Predictions of a model fitted to DFT for materials that may not exist.

Calculations on La on Ca's site in Ba3Ca4O7 (Immm) with ML-r2SCAN with HSE06 band edges (remark: further charges may be stable) yield a (+1/0) donor level above the valence band of 3.84 eV.
With ML-r2SCAN with HSE06 band edges, we obtain for tantalum incorporated on the tin sublattice (Ta(Sn)) in KSnF5 (Cmce, No. 64) (remark: further charges may be stable) a (+1/0) donor level above the valence band of 5.85 eV.
Calculations on S on Cl's site in CsKMgBr2Cl2 (Pmc21) with ML-r2SCAN with HSE06 band edges (remark: further charges may be stable) yield a (+1/0) donor level above the valence band of 1.46 eV.
Calculations on nitrogen incorporated on the oxygen sublattice (N(O)) in ZnO (P6_3mc, No. 186) with ML-DFT-HSE06 (remark: further charges may be stable) yield a (+1/0) donor level above the valence band of 0.44 eV.
With ML-r2SCAN with HSE06 band edges, we obtain for C on N's site in Ca2InSbN4 (Pmn21) (remark: further charges may be stable) a (+1/0) donor level above the valence band of 0.70 eV.
Calculations on aluminum incorporated on the magnesium sublattice (Al(Mg)) in MgB2C2 (Cmce, No. 64) with ML-r2SCAN with HSE06 band edges (remark: further charges may be stable) yield a (+1/0) donor level above the valence band of 1.77 eV.
With ML-DFT-HSE06, we obtain for iodine incorporated on the selenium sublattice (I(Se)) in P4Se9 (Pca2_1, No. 29) (remark: further charges may be stable) a (+1/0) donor level above the valence band of 1.21 eV.
With ML-r2SCAN with HSE06 band edges, we obtain for an oxygen vacancy (V(O)) in Ce3TiO8 (P-1, No. 2) (remark: further charges may be stable) a (+1/0) donor level above the valence band of 3.21 eV.
Calculations on a scandium-on-lanthanum antisite defect (Sc(La)) in LaScF6 (Fm-3m, No. 225) with ML-DD-RSH-CAM (remark: further charges may be stable) yield a (+1/0) donor level above the valence band of 3.48 eV.
Calculations on silicon incorporated on the gallium sublattice (Si(Ga)) in Ba2MgGa2P4 (C2/m, No. 12) with ML-r2SCAN with HSE06 band edges (remark: further charges may be stable) yield a (+1/0) donor level above the valence band of 0.89 eV.
Calculations on a germanium vacancy (V(Ge)) in chalcopyrite MnGeP2 with ML-r2SCAN with HSE06 band edges (remark: further charges may be stable) yield a (+1/0) donor level above the valence band of 0.38 eV.
With ML-DFT-HSE06, we obtain for a sulfur-on-germanium antisite defect (S(Ge)) in Ga2SnGeS6 (Fdd2, No. 43) (remark: further charges may be stable) a (+1/0) donor level above the valence band of 0.67 eV.
With ML-DFT-HSE06, we obtain for interstitial magnesium (Mg(i)) in LiCuMg2Te3 (Cmcm, No. 63) (remark: further charges may be stable) a (+1/0) donor level above the valence band of 1.68 eV.
Calculations on a zirconium-on-radium antisite defect (Zr(Ra)) in Ra2ZrO4 (I4/mmm, No. 139) with ML-DFT-HSE06 (remark: further charges may be stable) yield a (+1/0) donor level above the valence band of 4.43 eV.
With ML-DFT-HSE06, we obtain for aluminum incorporated on the magnesium sublattice (Al(Mg)) in ordered inverse spinel Mg2TiO4 (remark: further charges may be stable) a (+1/0) donor level above the valence band of 4.21 eV.
Calculations on promethium incorporated on the vanadium sublattice (Pm(V)) in AgVO3·H2O (Pnma, No. 62) with ML-r2SCAN+rVV10 with HSE06 band edges (remark: further charges may be stable; 4f levels left out) yield a (+1/0) donor level above the valence band of 1.00 eV.
Calculations on fluorine incorporated on the oxygen sublattice (F(O)) in CaZn2PdO5 (P4/mbm, No. 127) with ML-DFT-HSE06 (remark: further charges may be stable) yield a (+1/0) donor level above the valence band of 1.30 eV.
Calculations on chlorine incorporated on the oxygen sublattice (Cl(O)) in In2O3 (R-3c, No. 167) with ML-DFT-r2SCAN (remark: further charges may be stable) yield a (+1/0) donor level above the valence band of 2.68 eV.
Calculations on bromine incorporated on the sulfur sublattice (Br(S)) in Li4Zr3S8 (R-3m, No. 166) with ML-DFT-HSE06 (remark: further charges may be stable) yield a (+1/0) donor level above the valence band of 1.89 eV.
With ML-r2SCAN with HSE06 band edges, we obtain for magnesium incorporated on the copper sublattice (Mg(Cu)) in Y3CuGeSe7 (P6_3, No. 173) (remark: further charges may be stable) a (+1/0) donor level above the valence band of 2.08 eV.
With ML-r2SCAN with HSE06 band edges, we obtain for oxygen incorporated on the nitrogen sublattice (O(N)) in pyrite-type PtN2 (remark: further charges may be stable) a (+1/0) donor level above the valence band of 1.61 eV.
Calculations on a hydrogen interstitial defect (H(i)) in CaAu2O4 (I4_1/a, No. 88) with ML-DD-RSH-CAM (remark: further charges may be stable) yield a (+1/0) donor level above the valence band of 2.87 eV.
Calculations on Ge vacancy in CdGeP2 (I-42d) with ML-r2SCAN with HSE06 band edges (remark: further charges may be stable) yield a (+1/0) donor level above the valence band of 0.33 eV.
With ML-DFT-HSE06, we obtain for nitrogen incorporated on the selenium sublattice (N(Se)) in AgInSeS (Cc, No. 9) (remark: further charges may be stable) a (+1/0) donor level above the valence band of 0.01 eV.